About these data: all values are estimated by a machine-learned model of the named method and are neither calculated nor measured. Some random noise has been added.

[ML-predicted r2SCAN] The relaxed separation work (lower of the values for leaving the impurity on the film or on the substrate) for a film of CoAl(110) on TaN(101̄0) (tungsten carbide structure) with 11.9 carbon atoms per square nanometre at the interface (remark: not checked against measurements) is 0.8 J/m2.
Density functional theory with ML-predicted r2SCAN puts the work of adhesion (energy per area to part the interface into relaxed surfaces, leaving the impurity where the energy is lower) for a layer of Tl(0001) on a substrate of Na₂O(111) (antifluorite structure) with oxygen at an areal density of 3.3 nm^-2 sandwiched between them (remark: not checked against measurements) at 0.3 J/m2.
With the ML-predicted r2SCAN functional, the film-substrate work of separation (including relaxation, with the impurity remaining on the surface where it is more stable) for the interface between Sn(100) and HfN(001) (rock salt structure) containing 2.7e14 atoms/cm² of silicon (remark: not checked against measurements) works out to 0.7 J/m2.
As for the Al(001)/MgO(001) (rock salt structure) stack with 5.1 phosphorus atoms per square nanometre between the layers (remark: this method failed a lab check: a work of adhesion's change between two substrates), the relaxed adhesion energy (work per area to split the interface, minimized over which surface keeps the impurity) with ML-predicted r²SCAN+rVV10 comes out at 0.5 J/m2.
We consider Pd(111) bonded to SrSnO₃(001) (orthorhombic perovskite structure) with a sheet density of 1.3e15 aluminum atoms per cm² in between (remark: not checked against measurements), for which the ML-predicted r2SCAN separation energy per unit area (after relaxation, impurity kept on the side that minimizes the energy) is 3.13 J/m2.
For an interface holding chlorine at an areal density of 10.7 nm^-2 between NiAl(110) and Sc-ended ScB₂(112̄1) (aluminium diboride structure) (remark: not checked against measurements), ML-predicted r2SCAN gives the relaxed work of separation (impurity left on the energetically preferred surface) as about 0.1 J/m2.
With exchange and correlation described by ML-predicted r2SCAN, the relaxed adhesion energy (work per area to split the interface, minimized over which surface keeps the impurity) for a film of Pd(001) on ZrO₂(1̄11) (baddeleyite structure) with oxygen impurities at 1.0e15 cm⁻² at the interface (remark: not checked against measurements) is 0.4 J/m2.
With ML-predicted r2SCAN, the impurity-modified work of separation for the Cu(001)/V₂O₅(001) (shcherbinaite structure) stack with an amount of chromium equivalent to 0.85 ML between the layers (remark: not checked against measurements) is about 2.3 J/m2.
According to ML-predicted r2SCAN, the relaxed film-substrate work of separation for Os(0001) on GeO₂(110) (rutile structure) with chlorine at 11.2 atoms per nm² between them (remark: not checked against measurements) equals about 0.48 J/m2.
The entry for NiAl(110) on Li₂O(110) (antifluorite structure) with fluorine at a coverage of 0.38 ML trapped beneath the film (remark: this method failed a lab check: a work of adhesion's change between two substrates) records the ML-predicted r²SCAN+rVV10 impurity-modified work of separation as 1.6 J/m2.
Evaluating the work of separation (relaxed, with the impurity staying on whichever surface gives the lower energy) for a layer of Tl(0001) on a substrate of HfO₂(210) (polar orthorhombic hafnia structure) with an amount of hydrogen equivalent to 2.33 ML sandwiched between them (remark: this method failed a lab check: a work of adhesion's change between two substrates) with ML-predicted r²SCAN+rVV10 gives 0.40 J/m2.
For Li₂CO₃(001) (zabuyelite structure) covered first with fluorine impurities at 4.9e14 cm⁻² and then with Rh(111) (remark: not checked against measurements), the interfacial work of separation expected from ML-predicted r2SCAN is 0.2 J/m2.
If you need the work of separation after relaxation for YB₆(111) (calcium hexaboride structure) covered first with fluorine at 0.62 monolayer coverage and then with Al(111) (remark: not checked against measurements), ML-predicted r2SCAN gives 0.60 J/m2.
